{"compound": "PdVAsO6", "space_group": "C2/c", "method": "ML-r2SCAN meta-GGA", "phonon free energy F_ph(600 K) [meV atom⁻¹]": -19}
{"compound": "Sr5Ge2P6", "space_group": "Pbam, no. 55", "method": "ML-r2SCAN+rVV10", "phonon free energy F_ph(600 K) [meV atom⁻¹]": -146}
{"compound": "K4MgGe2Se6", "space_group": "Cc, no. 9", "method": "ML-r2SCAN meta-GGA", "phonon free energy F_ph(600 K) [meV atom⁻¹]": -199}
{"compound": "MgWO4", "space_group": "Cmmm", "method": "ML-r2SCAN+U", "phonon free energy F_ph(600 K) [meV atom⁻¹]": -25}